Approximate values from a learned model for known or invented materials (not simulated directly):

With an ML model of a dielectric-dependent hybrid+SOC, we obtain for a PbTi$_{0.25}$Ge$_{0.75}$O$_{3}$/KSbO$_{3}$ heterostructure (substrate: GdScO$_{3}$(001)) (remark: this method failed a lab check) a band offset CBM(KSbO$_{3}$) − CBM(PbTi$_{0.25}$Ge$_{0.75}$O$_{3}$) of -2.25 eV.

With ML-r2SCAN meta-GGA, we obtain for the interchange of one Bi atom and one Fe atom in Bi$_{2}$FeO$_{5}$ in Cmc2$_{1}$ (charge: 0) a close anti-site pair energy of 1.24 eV.

With ML-DFT (PBEsol), we obtain for a neutral V vacancy in AgV3 in Pm-3m (V-rich) a formation enthalpy of 1.97 eV.

Calculations on Pt3Sn(111) on Li2SiO3(100) (lithium metasilicate structure) with ML-r2SCAN+rVV10 (remark: this method failed a lab check) yield an ideal work of separation of 0.61 J/m^2.

With ML-r2SCAN meta-GGA, we obtain for Fe$_{10}$Ir$_{8}$Pd$_{14}$Rh in Fmmm a bulk resistivity at room temperature of 25.0 μΩ-cm.

Calculations on amorphous aluminum-antimony-tellurium-selenium (22 at.% Al, 33 at.% Sb, 27 at.% Te and 18 at.% Se) with ML-r2SCAN+rVV10 (remark: a learned potential made the glass) yield a Young modulus of 29.5 GPa.

With ML-r2SCAN+rVV10, we obtain for Ge$_{0.19}$Te$_{0.36}$Se$_{0.45}$ glass (remark: a learned potential made the glass) a mass density of 4.78 g/cc.

Calculations on an In$_{0.3125}$Al$_{0.6875}$As/In$_{0.3125}$Ga$_{0.6875}$As heterostructure (substrate: InP(110)) with ML-HSE06+SOC (remark: this method failed a lab check) yield a band offset VBM(In$_{0.3125}$Al$_{0.6875}$As) − VBM(In$_{0.3125}$Ga$_{0.6875}$As) of -0.35 eV.

With ML-r2SCAN meta-GGA, we obtain for a (3-2-12)-oriented surface of YCd$_{3}$Si$_{4}$B$_{7}$O$_{23}$ in R-3 an ionization potential (IP) of 6.97 eV.

With ML-r2SCAN+D4, we obtain for CoPd$_{5}$Pb$_{4}$Se$_{2}$S$_{2}$ in P-1 a predicted bandgap energy of 0.00 eV.

Calculations on silicon calcium boron oxynitride glass (Ca/(Si+Ca+B) = 0.36, B/(Si+Ca+B) = 0.2, N/(N+O) = 0.22) with ML-r2SCAN+rVV10 (remark: a learned potential made the glass) yield a Young modulus of 78 GPa.

With ML-r2SCAN+U, we obtain for a (010)-oriented surface of fayalite (Fe$_{2}$SiO$_{4}$) an ionization potential (IP) of 4.75 eV.